Estimates for ideal, clean interfaces

According to ML-predicted r2SCAN+rVV10, cubic La(100) on a GeAsSe(001) substrate (remark: this method failed a lab check: work of separation) has an interfacial work of separation of 2.6 J/m².
At the ML-predicted r2SCAN+rVV10 level, Pt(001) on CaCO3(10−14) (calcite structure) (remark: this method failed a lab check: a work of adhesion's change between two substrates) shows an interfacial work of separation of 0.78 J/m².
At the ML-predicted r2SCAN+rVV10 level, bcc W(111) on a PtIn$_2$(111) substrate shows an interfacial work of separation of 3.94 J/m².
According to ML-predicted r2SCAN+rVV10, Fm-3m CdF2(110) on P21/m TiS3(10-1) has an interfacial work of separation of 0.73 J/m².
According to ML-predicted r2SCAN+rVV10, C2/m TaTe2(20-1) on P-3m1 Sb2Te(0001) has an interfacial work of separation of 0.33 J/m².
According to ML-predicted r2SCAN+rVV10, TaN(10$\bar{1}$0) (P$\bar{6}$m2) on a SrHfO$_3$(010) substrate (remark: this method failed a lab check: work of separation) has an interfacial work of separation of 1.95 J/m².
According to ML-predicted r2SCAN+rVV10, I-42d ZnSnP2(101) on R-3 CaSnO3(01-12) has an interfacial work of separation of 0.81 J/m².
According to ML-predicted r2SCAN+rVV10, Pd(001) on NaF(110) (rock salt structure) (remark: this method failed a lab check: a work of adhesion's change between two substrates) has an interfacial work of separation of 0.7 J/m².
According to ML-predicted r2SCAN+rVV10, δ-NbN(100) on a Nb(110) substrate has an interfacial work of separation of 3.34 J/m².
At the ML-predicted r2SCAN+rVV10 level, hexagonal NbN(10$\bar{1}$0) on a Co$_2$FeAl(100) substrate shows an interfacial work of separation of 3.95 J/m².
At the ML-predicted r2SCAN+rVV10 level, TiSi$_2$(010) (Fddd) on a Ta$_2$C(0001) substrate shows an interfacial work of separation of 4.41 J/m².
At the ML-predicted r2SCAN+rVV10 level, BaMoO$_3$(111) on a Pt(110) substrate shows an interfacial work of separation of 4.16 J/m².
According to ML-predicted r2SCAN+rVV10, CsGeI$_3$(11$\bar{2}$0) on a MgS(100) substrate has an interfacial work of separation of 0.2 J/m².
At the ML-predicted r2SCAN+rVV10 level, TaB$_2$(0001) on a HoS(100) substrate shows an interfacial work of separation of 2.44 J/m².
According to ML-predicted r2SCAN+rVV10, Ru(10$\bar{1}$0) on a WB(001) substrate has an interfacial work of separation of 5.25 J/m².
At the ML-predicted r2SCAN+rVV10 level, orthorhombic Ta₅B₆(010) grown on rhombohedral BaSnF₆(101̄0) (remark: this method failed a lab check: work of separation) shows an interfacial work of separation of 0.89 J/m².
According to ML-predicted r2SCAN+rVV10, NiGe(001) on a Li$_2$S(111) substrate (remark: this method failed a lab check: work of separation) has an interfacial work of separation of 0.59 J/m².
According to ML-predicted r2SCAN+rVV10, Hf(0001) on Zr-ended CaZrO3(010) (orthorhombic perovskite structure) (remark: this method failed a lab check: a work of adhesion's change between two substrates) has an interfacial work of separation of 2.18 J/m².
According to ML-predicted r2SCAN+rVV10, Cu$_2$SnTe$_3$(010) on an Ag(110) substrate has an interfacial work of separation of 0.99 J/m².
At the ML-predicted r2SCAN+rVV10 level, TmAu(111) on a Sc$_2$Te$_3$(001) substrate (remark: this method failed a lab check: work of separation) shows an interfacial work of separation of 1.47 J/m².
At the ML-predicted r2SCAN+rVV10 level, the FeB-type TiSi(110)–Al(001) interface (remark: this method has passed no lab check, and failed one on pairs that react) shows an interfacial work of separation of 2.21 J/m².
At the ML-predicted r2SCAN+rVV10 level, Ti$_3$Al(0001) on a GaSe(0001) (P6$_3$/mmc) substrate (remark: this method failed a lab check: work of separation) shows an interfacial work of separation of 1.22 J/m².
At the ML-predicted r2SCAN+rVV10 level, P-31m Ta2N(11-2-1) on Fm-3m SrO(100) (remark: this method failed a lab check: work of separation) shows an interfacial work of separation of 0.97 J/m².
At the ML-predicted r2SCAN+rVV10 level, Ag$_3$Sn(100) on a NbSe$_2$(0001) substrate shows an interfacial work of separation of 0.9 J/m².
At the ML-predicted r2SCAN+rVV10 level, Er(0001) on a cubic HfO$_2$(110) substrate (remark: this method failed a lab check: work of separation) shows an interfacial work of separation of 2.32 J/m².
At the ML-predicted r2SCAN+rVV10 level, ScPd$_3$(100) on a ZnP$_2$(001) substrate (remark: this method failed a lab check: work of separation) shows an interfacial work of separation of 1.87 J/m².
According to ML-predicted r2SCAN+rVV10, P63mc MoN(10-10) on Pm-3m YAg(100) has an interfacial work of separation of 3.49 J/m².
At the ML-predicted r2SCAN+rVV10 level, tetragonal YSi$_2$(001) on an AlInN$_2$(100) [wurtzite (11-20)] substrate (remark: this method failed a lab check: work of separation) shows an interfacial work of separation of 2.38 J/m².
At the ML-predicted r2SCAN+rVV10 level, PtSn(10$\bar{1}$1) on a trigonal La$_2$O$_3$(0001) substrate (remark: this method failed a lab check: work of separation) shows an interfacial work of separation of 1.02 J/m².
According to ML-predicted r2SCAN+rVV10, the MoSi-ended A15-type Mo$_3$Si(001)–Ir(111) interface (remark: this method has passed no lab check, and failed one on pairs that react) has an interfacial work of separation of 4.83 J/m².
At the ML-predicted r2SCAN+rVV10 level, NbSi$_2$(10$\bar{1}$1) on an InTaO$_4$(010) substrate (remark: this method failed a lab check: work of separation) shows an interfacial work of separation of 1.83 J/m².
According to ML-predicted r2SCAN+rVV10, TiIr$_3$(111) on a NiSb$_2$(101) substrate has an interfacial work of separation of 2.65 J/m².